compound & theory & remark & valence band lineup (first layer measured from the second layer) [eV] \\
\hline
β-In₀.₂₅Ga₁.₇₅O₃/β-Al₁.₅In₀.₅O₃ heterojunction on a (010) β-AlGaO₃ substrate & an ML model of a dielectric-dependent hybrid + spin-orbit coupling & this method failed a lab check & 0.22 \\
BaZrO₃/Ba₀.₅Ca₀.₅Zr₀.₂₅Hf₀.₇₅O₃ heterojunction on a (001) PbSnO₃ substrate & an ML model of a dielectric-dependent hybrid + spin-orbit coupling & this method failed a lab check & 0.10 \\
K0.5Na0.5Ta0.75Sb0.25O3/Ba0.5Sr0.5TiO3 on Ba0.5Sr0.5Sn0.5Ge0.5O3(001) & an ML model of a dielectric-dependent hybrid + spin-orbit coupling & this method failed a lab check & -0.64 \\
Sr0.5Pb0.5Sn0.5Ti0.5O3/LaYO3 on Ba0.5Sr0.5Hf0.5Sn0.5O3(001) & an ML model of a dielectric-dependent hybrid + spin-orbit coupling & this method failed a lab check & 0.62 \\
KTaO₃/PbHfO₃ heterojunction on a (001) KNbO₃ substrate & an ML model of a dielectric-dependent hybrid + spin-orbit coupling & this method failed a lab check & -0.87 \\
SrTiO₃/K₀.₅Ag₀.₅NbO₃ heterojunction on a (001) AgTaO₃ substrate & an ML model of a dielectric-dependent hybrid + spin-orbit coupling & this method failed a lab check & -0.20 \\
Ba₀.₅Pb₀.₅TiO₃/KTa₀.₇₅Nb₀.₂₅O₃ heterojunction on a (001) BaTiO₃ substrate & an ML model of a dielectric-dependent hybrid + spin-orbit coupling & this method failed a lab check & 0.91 \\
LaAl0.75Sc0.25O3/SrSnO3 on Ba0.5Ca0.5SnO3(001) & an ML model of a dielectric-dependent hybrid + spin-orbit coupling & this method failed a lab check & 0.70 \\
BiAlO₃/AgTaO₃ heterojunction on a (001) BaTi₀.₇₅Ge₀.₂₅O₃ substrate & an ML model of a dielectric-dependent hybrid + spin-orbit coupling & this method failed a lab check & 0.01 \\
β-Al1.5In0.25Ga0.25O3/β-AlIn0.5Ga0.5O3 on β-In0.25Ga1.75O3(010) & an ML model of a dielectric-dependent hybrid + spin-orbit coupling & this method failed a lab check & -0.11 \\
β-Al0.75In0.5Ga0.75O3/β-Al0.75Ga1.25O3 on β-In0.25Ga1.75O3(−201) & an ML model of a dielectric-dependent hybrid + spin-orbit coupling & this method failed a lab check & 0.28 \\
β-Al₁.₅Ga₀.₅O₃/β-Al₁.₂₅Ga₀.₇₅O₃ heterojunction on a (001) β-Al₀.₅In₀.₅GaO₃ substrate & an ML model of a dielectric-dependent hybrid + spin-orbit coupling & this method failed a lab check & -0.07 \\
SrHf₀.₅Ti₀.₅O₃/SrSn₀.₅Ge₀.₅O₃ heterojunction on a (001) KTa₀.₅Sb₀.₅O₃ substrate & an ML model of a dielectric-dependent hybrid + spin-orbit coupling & this method failed a lab check & 0.15 \\
NaTa₀.₇₅Nb₀.₂₅O₃/K₀.₅Na₀.₅Ta₀.₅Sb₀.₅O₃ heterojunction on a (001) Ba₀.₅Pb₀.₅TiO₃ substrate & an ML model of a dielectric-dependent hybrid + spin-orbit coupling & this method failed a lab check & 0.41 \\
NaSbO₃/NaTa₀.₅Sb₀.₅O₃ heterojunction on a (001) BaSnO₃ substrate & an ML model of a dielectric-dependent hybrid + spin-orbit coupling & this method failed a lab check & 0.03 \\
SrHfO₃/CaSnO₃ heterojunction on a (001) KTaO₃ substrate & an ML model of a dielectric-dependent hybrid + spin-orbit coupling & this method failed a lab check & 0.30 \\